Estimates, from a fitted model

Columns: ML-estimated formation enthalpy [eV/atom]; ML-estimated compression modulus [GPa]; ML-estimated Young's modulus [GPa]
beryllium selenate -1.5, 34, 67
LiBrO3 -0.74, 30, 48
Nb0.01V0.99C0.87 -0.60, 260, 430
Y2Zn3H12 -0.27, 53, 80
Lu5O3 -2.4, 120, 160
DyIr4Si -0.70, 240, 270
Hf5Sb4 -0.69, 120, 150
Ag23Ru6 0.27, 120, 110
WO2.3F0.7 -2.3, 110, 170
TbCO2 -2.6, 110, 100
HoAs10Ta2 -0.49, 110, 160
ScBe3I3Cl6 -1.5, 12, 18
YbOs2 -0.23, 210, 180
RbHg2Br5 (I4/mcm) -0.9, 14, 17
TaAgSn2S5 -0.65, 36, 46
PrBiO3 -2.5, 90, 100
P6Si -0.11, 34, 67
Ag3CrF6 (C2/c) -1.9, 54, 34
Sc6Hg3MoAs2O20 -2.5, 130, 130
Tb4YSi4RhO17 -3.4, 160, 180
SIr2 (P63/mmc) -0.09, 230, 220
CsTeO3 -1.5, 67, 80
GeCr4S7 (P-3m1) -0.80, 65, 100
Br2O5 0.03, 17, 28
CeSb3 -0.75, 59, 80
Hf6NiO2 -1.4, 170, 210
Cl3Hg2Rb -1.2, 16, 17
Cr(OH)2 -1.4, 57, 100
LiScCl4 (I41/a) -2.3, 21, 28
Sc5Sb0.9Pb2.1 -0.73, 72, 110
FeCu2NiSnS5 -0.50, 71, 76
Br6CeKTl2 -1.7, 16, 19